Within ML-DFT-r2SCAN, rhombohedral RhV2Ca (No. 166) is found to have a position of the lowest plasmon resonance of 10.5 eV.